Calculated results with some random noise added

* HfZrO4 [Pc], Ga on Hf's site next to W on Hf's site, an ordered alloy: approximate HSE06 (remark: some electrons of Ga_Hf–W_Hf(-4) may be the host's own; some electrons of Ga_Hf–W_Hf(-7) may be the host's own; Ga_Hf–W_Hf(-7) may not be converged; the host may rearrange around Ga_Hf–W_Hf(-7); a level of Ga_Hf–W_Hf may be missing) transition level above valence band (-4/-7) 5.15 eV
* anatase titanium dioxide [I41/amd, No. 141], N_O defect: approximate HSE06 transition level above valence band (+5/-1) 2.16 eV